formula	symmetry	functional	binding energy E_pol of a hole polaron [meV]
CaAl₂O₄ (calcium monoaluminate)	#160	ML-DFT (r2SCAN)	399
La2SeS2	Immm	ML-r2SCAN+rVV10 and r2SCAN	71
S₂TeY₂	#2	ML-r2SCAN+rVV10 and r2SCAN	44
KO₄SbSr	#63	ML-DFT (r2SCAN)	325